an ML model of a learned potential gives amorphous (Al2O3)0.724(SiO2)0.276 a ρ_mass of 2.82 g/cc. an ML model of a learned potential predicts that amorphous Y27As7Te30Se36 has a ρ_mass of 5.04 g/cc. an ML model of a learned potential predicts that amorphous (MgO)0.681(SiO2)0.255(Sc2O3)0.064 has a ρ_mass of 2.98 g/cc. an ML model of a learned potential predicts that amorphous Si0.71Sc0.24Al0.05O1.419N0.291 has a ρ_mass of 2.71 g/cc. an ML model of a learned potential gives amorphous Ti53Si29Al18 oxynitride with 37% N a ρ_mass of 3.67 g/cc. an ML model of a learned potential predicts that amorphous Si49Sr42La9 oxide has a ρ_mass of 3.76 g/cc. an ML model of a learned potential gives amorphous Al10Ge21Sb22Te43Se4 a ρ_mass of 5.41 g/cc. an ML model of a learned potential predicts that amorphous Si27As49Te24 has a ρ_mass of 4.28 g/cc. an ML model of a learned potential gives amorphous Sc74Ge26 oxynitride with 25% N a ρ_mass of 3.99 g/cc. an ML model of a learned potential predicts that amorphous Si58Al38Sc4 oxynitride with 36% N has a ρ_mass of 2.79 g/cc. an ML model of a learned potential predicts that amorphous (MgO)0.506(Al2O3)0.235(SiO2)0.148(TiO2)0.111 has a ρ_mass of 2.92 g/cc. an ML model of a learned potential predicts that amorphous Si71Ga29 oxynitride with 40% N has a ρ_mass of 3.08 g/cc. an ML model of a learned potential gives amorphous Y0.44Ta0.34Si0.22O0.975N0.65 a ρ_mass of 6.01 g/cc. an ML model of a learned potential predicts that amorphous Al79Ti21 oxide has a ρ_mass of 3.27 g/cc. an ML model of a learned potential predicts that amorphous Ti0.56Si0.3Y0.14O1.404N0.351 has a ρ_mass of 3.98 g/cc. an ML model of a learned potential gives amorphous Mg4Te23Se73 a ρ_mass of 4.58 g/cc.